Rough figures, taken from calculations and perturbed at random.

At the approximate DFT (r2SCAN) level, the (0/-) charge transition level above the VBM for the beryllium-vacancy pair (Be_Ga–V_Ga) in wurtzite GaN (remark: Be_Ga–v_Ga(0) can rearrange into a lower defect; Be_Ga–v_Ga can rearrange into a lower defect) is about 0.53 eV.
In the case of AlAs₀.₈₇₅Sb₀.₁₂₅/Al₀.₈₇₅Ga₀.₁₂₅As (substrate: GaAs(001)), the CBO (Al₀.₈₇₅Ga₀.₁₂₅As relative to AlAs₀.₈₇₅Sb₀.₁₂₅) from approximate HSE06 + spin-orbit coupling is 0.05 eV.
Going by approximate r²SCAN+rVV10, the work per unit area to rigidly separate the interface for ML WSi₂N₄/TaSe₂ should be 0.59 J/m2.
Modelling indium sitting on aluminum or gallium sites where the Al₀.₂₅Ga₀.₇₅N layer meets the underlying GaN(0001) (2.85×10¹⁴ per cm²) with approximate hybrid DFT (HSE06), one finds that the change in the band offsets of Al₀.₂₅Ga₀.₇₅N relative to GaN is about -0.13 eV.
The approximate r²SCAN+rVV10 work of separation W_sep for Ta₃N₅(001) on a Sb₂Te₃(0001) substrate is about 0.47 J/m2.
In approximate hybrid DFT (HSE06), the metastable (3+/2+) charge transition level above the VBM associated with a vacancy on the nitrogen sublattice (V_N) in wurtzite GaN is about -0.10 eV.
Result for trigonal La₂O₃(0001) on top of BiI₃(0001), approximate r²SCAN+rVV10 with HSE06 band edges level, CBO (La₂O₃ relative to BiI₃): about 3.15 eV.
Estimated binding energy (neutral defects, positive means attraction) for the aluminum-silicon pair (Al_Si–Si_N) in β-Si₃N₄ (approximate hybrid DFT (HSE06)): about 3.69 eV.
At the approximate HSE06 + spin-orbit coupling level, the CBO (In₀.₅₆₂₅Ga₀.₄₃₇₅As₀.₈₇₅P₀.₁₂₅ relative to InAs₀.₄₃₇₅P₀.₅₆₂₅) for InAs0.4375P0.5625/In0.5625Ga0.4375As0.875P0.125 on InP(001) is about -0.25 eV.
Property: change in the band offsets of Al₀.₅Ga₀.₅As relative to GaAs; system: the Bi-on-As substitutional defect at the interface of Al₀.₅Ga₀.₅As on (001)-oriented GaAs (0.78×10¹⁴ per cm²); approximate DFT (r2SCAN) value: about 0.0 eV.
Evaluating the binding energy (La_Hf⁰ + Sr_Hf⁰ → (La_Hf–Sr_Hf)⁰, positive means attraction) for the lanthanum-strontium pair (La_Hf–Sr_Hf) in monoclinic HfO₂ (remark: the host may rearrange around La_Hf–Sr_Hf(0); the host may rearrange around Sr_Hf(0)) with approximate PBE0 gives about 0.82 eV.
In the approximate r²SCAN+rVV10 with HSE06 band edges description of HfGeO₄(001) on top of Bi₂Se₃(0001), the VBO (HfGeO₄ relative to Bi₂Se₃) is about -2.58 eV.
The approximate hybrid DFT (HSE06) number for the segregation energy relative to bulk germanium of GaAs on Ge(110) with C incorporated on Ge sites at the interface (1.46×10¹⁴ per cm²) is -0.2 eV.
For monolayer GeSe on W(110) (remark: the sheet didn't stay whole), approximate r²SCAN+rVV10 gives the work per unit area to rigidly separate the interface as 3.90 J/m2.
System: Zn₀.₆₂₅Cd₀.₃₇₅S₀.₈₁₂₅Se₀.₁₈₇₅/MgS (substrate: GaAs(001)); functional: approximate HSE06 + spin-orbit coupling; VBO (Zn₀.₆₂₅Cd₀.₃₇₅S₀.₈₁₂₅Se₀.₁₈₇₅ relative to MgS): 1.02 eV.
